| Formula | Method | Remark | Schottky barrier to the conduction band [eV] |
|---|---|---|---|
| Pt2Te3 on 4H-SiC(0001) | ML-r2SCAN with HSE06 band edges | this method failed a lab check | 1.08 |
| LaPt₂/Ge(110) | ML-r2SCAN with HSE06 band edges | this method failed a lab check | 0.57 |
| Rh₂Sb/α-Ga₂O₃(0001) | ML-r2SCAN with HSE06 band edges | this method failed a lab check | 1.93 |
| PdSb/InGaAs₂(001) | ML-r2SCAN with HSE06 band edges | this method failed a lab check | 0.03 |
| NbMnGe/H-terminated diamond(110) | ML-r2SCAN with HSE06 band edges | this method failed a lab check | 4.91 |
| Lu₃Si₅/Ga₂AsP(110) | ML-r2SCAN with HSE06 band edges | this method failed a lab check | 0.99 |
| Fe3Si on c-BN(001) | ML-r2SCAN with HSE06 band edges | this method failed a lab check | 3.25 |
| CaAl2 on Ge(110) | ML-r2SCAN with HSE06 band edges | this method failed a lab check | 0.53 |
| Ca5Au3 on Ge(111) | ML-r2SCAN with HSE06 band edges | this method failed a lab check | 0.47 |
| TiS/3C-SiC(001) | ML-r2SCAN with HSE06 band edges | this method failed a lab check | 0.13 |
| Ni₅Ga₃/ZnS(001) | ML-r2SCAN with HSE06 band edges | this method failed a lab check | 1.39 |
| Pt2Ga3 on In2AsP(110) | ML-r2SCAN with HSE06 band edges | this method failed a lab check | 0.01 |
| LaRh₃/InAs(001) | ML-r2SCAN with HSE06 band edges | this method failed a lab check | -0.57 |
| V₅Si₃/AlGaN₂(0001) | ML-r2SCAN with HSE06 band edges | this method failed a lab check | 1.40 |
| ScCo/CdZnTe₂(001) | ML-r2SCAN with HSE06 band edges | this method failed a lab check | 0.49 |
| NbNi₃/Si(001), with F segregated at the interface | ML-r2SCAN with HSE06 band edges | this method failed a lab check | 0.55 |